Surrogate-model predictions

compound & theory & ideal work of separation (W$_{sep}$) [J/m^2] \\
\hline
tetragonal NbRu(111) with a tetragonal In(110) overlayer & ML-r2SCAN+rVV10 & 3.29 \\
tetragonal ZrAl$_3$(001) with a W(111) [Im-3m] overlayer & ML-r2SCAN+rVV10 & 4.09 \\